These calculated values have been blurred a little, so none is exact.

Method: approximate HSE; property: association energy (positive means attraction) for neutral defects; structure: the Cl-vacancy pair (ClSe–VW) in 2H-WSe₂; value: about 2.76 eV.
For a system consisting of the F-N pair (FO–NO) in cubic Sc₂O₃, the approximate HSE association energy (positive means attraction) for neutral defects is 3.9 eV.
When an oxygen–silicon divacancy (VO–VSi) in Si₂N₂O (No. 36) (remark: v_Si can rearrange into a lower defect) is treated with approximate HSE, the association energy (positive means attraction) for neutral defects is 3.04 eV.
The association energy (positive means attraction) for neutral defects for the Lu-Sn pair (LuHf–SnHf) in baddeleyite-type HfO₂, according to approximate HSE, is about 0.16 eV.
The approximate HSE prediction for the association energy (positive means attraction) for neutral defects of the C-La pair (CO–LaHf) in baddeleyite-type HfO₂ is about 3.4 eV.
Our approximate HSE estimate of the association energy (positive means attraction) for neutral defects for O on As's site next to Si on As's site in zinc-blende GaAs (F-43m) is about 1.31 eV.
In this work, the association energy (positive means attraction) for neutral defects for F on O's site next to N on O's site in beta-Ga2O3 (C2/m) at the approximate HSE level is about 2.48 eV.
With approximate HSE, the association energy (positive means attraction) for neutral defects for Mg on In's site next to N on P's site in zinc-blende InP (F-43m) is about 0.50 eV.
Approximate HSE association energy (positive means attraction) for neutral defects for the C-Cu pair (C_O–Cuᵢ) in alpha-Al₂O₃ (No. 167) (remark: a level of C_O–Cu_i may be missing): 6.0 eV.
For the association energy (positive means attraction) for neutral defects for the Ta-H pair (Ta_Hf–Hᵢ) in HfZrO₄ (No. 7, long-range-ordered alloy), the approximate HSE value is about 2.6 eV.
Result for Si on Hf's site next to interstitial H in HfZrO4 (Pc, an ordered alloy), approximate HSE level, association energy (positive means attraction) for neutral defects: 0.8 eV.
The approximate HSE number for the association energy (positive means attraction) for neutral defects of the La-Y pair (LaZr–YZr) in HfZrO₄ (No. 7, long-range-ordered alloy) is about 0.38 eV.
With exchange and correlation described by approximate HSE, the association energy (positive means attraction) for neutral defects for the B-vacancy pair (BMg–VMg) in MgO is about 6.4 eV.
System: the Ga-N pair (GaMg–NO) in MgO; functional: approximate HSE; association energy (positive means attraction) for neutral defects: 4.44 eV.
Going by approximate HSE, the association energy (positive means attraction) for neutral defects for the F-Mn pair (FN–MnGa) in GaN should be about 2.51 eV.
We report the approximate HSE association energy (positive means attraction) for neutral defects for F on O's site next to a vacancy of O in HfSiO4 (I41/amd) as about 1.20 eV.
